Rough figures, taken from calculations and perturbed at random

compound	symmetry	case	method	remark	result
β-Ga2O3	-	Ge interstitial migration, 4+ charge state	approximate r²SCAN	In r2SCAN a form with the displaced host atom further from the guest, or the host further rearranged, lies up to 0.1 eV below the lowest compact form	migration barrier (along [0 0 1]) 0.77 eV
wurtzite GaN	P63mc	Be on Ga's site next to Be on Ga's site	approximate HSE	the host may rearrange around Be_Ga–Be_Ga(+1)	binding energy (positive if they attract) (Be_Ga(0) + Be_Ga(0) + h⁺ → Be_Ga–Be_Ga(+1)) 1.33 eV
InGaZnO4	P2/m	vacancy of In next to a vacancy of O, an ordered alloy	approximate HSE	the host may rearrange around v_In(0)	binding energy (positive if they attract) (between neutral defects) 4.53 eV
corundum (Al2O3)	-	complex formed by substitutional Zn on the Al site and a H interstitial (Zn_{Al}–H_{i})	approximate HSE	-	transition level above valence band (0/-2) 5.86 eV
AlN	-	substitutional Mn on the Al site (MnAl)	approximate HSE	-	transition level below conduction band (+2/+1) 4.73 eV
monoclinic HfO2	-	complex formed by substitutional C on the O site and substitutional Lu on the Hf site (CO–LuHf)	approximate HSE	-	binding energy (positive if they attract) (Fermi level at mid-gap) 0.91 eV
α-quartz GeO2	-	In interstitial migration, 1+ charge state	approximate HSE	The lowest form's or the saddle's largest moves, in the smaller cell and then in HSE06, add up to over 0.8 Å, so HSE06's value is less sure	migration barrier (along [0 0 1]) 0.84 eV
monoclinic ZrO2	P21/c	La on Zr's site next to Ta on Zr's site	approximate HSE	the host may rearrange around La_Zr–Ta_Zr(+2); the host may rearrange around La_Zr(+1)	binding energy (positive if they attract) (La_Zr(+1) + Ta_Zr(+1) → La_Zr–Ta_Zr(+2)) 0.14 eV
orthorhombic Si2N2O	-	S interstitial migration, neutral charge state	approximate HSE	-	migration barrier (along [0 0 1]) 0.43 eV
4H-SiC	-	complex formed by substitutional F on the C site and a N interstitial (F_{C}–N_{i})	approximate HSE	F_C–N_i(+2) can rearrange into a lower defect; F_C–N_i can rearrange into a lower defect; N_i can rearrange into a lower defect	binding energy (positive if they attract) (Fermi level at the valence band's top) 0.64 eV
C	Fd-3m	Ge on C's site next to Mg on C's site	approximate HSE	-	transition level above valence band (+1/0) 0.1 eV
cubic Y2O3	-	O interstitial (O_{i})	approximate HSE	-	transition level above valence band (+2/+1) 0.3 eV
cubic Sc2O3	-	complex formed by substitutional Si on the Sc site and substitutional Zr on the Sc site (SiSc–ZrSc)	approximate HSE	-	binding energy (positive if they attract) (Si_Sc(+1) + Zr_Sc(0) → Si_Sc–Zr_Sc(+1)) 0.36 eV